triclinic Na₂Y₂La₂TeO₁₀ in P1̄ by ML-r2SCAN meta-GGA => static dielectric constant 15.2
tetragonal Y₃Sc₃Ru₂Rh₄ in I4/mmm by ML-r2SCAN meta-GGA => incompressibility 131 GPa